Neural-network predictions

According to ML-r2SCAN, the (301) surface of RhNi3 in Pmma has a work function of 4.9 eV. At the ML-r2SCAN level, the (10-10) surface of hexagonal Ge4Bi2Pt3Au21 in P63/m shows a work function of 4.8 eV. According to ML-r2SCAN, the (131) surface of ZrAu2Al2 in C2/m has a work function of 4.4 eV. At the ML-r2SCAN level, the (001) surface of Sr3GeN2 in P4/mbm shows a work function of 2.1 eV.